Estimated by a model fitted to DFT

An Ag atom occupying a Ga site next to Sn substituting for Ga in wurtzite GaN was studied in estimated HSE06, where its defect-pair binding energy for Ag_Ga(0) + Sn_Ga(+1) → Ag_Ga–Sn_Ga(+1) equals 0.12 eV. The 1NN complex of the C_O substitutional defect with P substituting for Hf in monoclinic HfO2 [P21/c] was studied in surrogate HSE06, where its binding energy in the neutral charge state equals 3.72 eV. Within surrogate HSE06, a complex of a platinum atom occupying a silicon site and an extra, interstitial manganese atom in diamond cubic Si is found to have a complex binding energy, Pt_Si(0) + Mn_i(+2) → Pt_Si–Mn_i(+2) of 0.9 eV. The Ca-on-B substitution directly beside the N monovacancy in BN [F-43m] was studied in ML-HSE06, where its binding energy (positive if they attract) (between neutral defects) equals 7.24 eV. Within estimated HSE06, interstitial Co beside Ga on the Ge site in diamond-cubic Ge [Fd-3m] is found to have an energy gain upon Ga_Ge(-1) + Co_i(+1) → Ga_Ge–Co_i(0) of 0.42 eV. One B atom in place of a host Mo atom and a single C interstitial on neighbouring sites in molybdenite (MoS2) [P63/mmc] was studied in estimated HSE06, where its energy gain upon B_Mo(-1) + C_i(+1) → B_Mo–C_i(0) equals 3.27 eV. A vacant Ga site beside Zr substituting for Ga in zinc-blende GaAs [F-43m] was studied in ML-estimated HSE06, where its charge-conserving binding energy for Zr_Ga(+1) + v_Ga(-3) → Zr_Ga–v_Ga(-2) equals 1.05 eV. One Mg atom in place of a host Si atom in the first coordination shell of substitutional Pd on the Si site in 4H-SiC was studied in estimated HSE06, where its defect-pair binding energy for Mg_Si(0) + Pd_Si(0) → Mg_Si–Pd_Si(0) equals 0.56 eV.